formula & functional & remark & E$_{c}$ − E$_{F}$ at the interface [eV] \\
\hline
cubic InP(110) with a cubic ZrRu(110) overlayer & ML-r²SCAN+rVV10 with HSE06 band edges & this method failed a lab check & 0.11 \\